# A fitted model's guesses for possibly hypothetical materials (not first-principles results)

[ML-r²SCAN+rVV10] Pm-3n V3Sb(100) on Pm-3m BaSnO3(100): minimum interfacial distance = 1.85 Å
[ML-r²SCAN+rVV10] VN(100) deposited on tetragonal HfO₂(101): minimum interfacial distance = 2.00 Å
[ML-r²SCAN+rVV10] ZnTe(110) deposited on GaF₃(0001): minimum interfacial distance = 1.95 Å
[ML-r²SCAN+rVV10] PbZrO₃(001) deposited on CoSi₂(110): minimum interfacial distance = 1.74 Å
[ML-r²SCAN+rVV10] Fm-3m HfN(100) on P63/m Si3N4(10-10): minimum interfacial distance = 1.92 Å
[ML-r²SCAN+rVV10] WP₂(111) deposited on BiCuS₂(001): minimum interfacial distance = 2.16 Å
[ML-r²SCAN+rVV10] RuO₂(100) deposited on GaSe(0001) [P6₃/mmc]: minimum interfacial distance = 3.02 Å
[ML-r²SCAN+rVV10] Ag(110) deposited on ε-GaSe(0001): minimum interfacial distance = 2.78 Å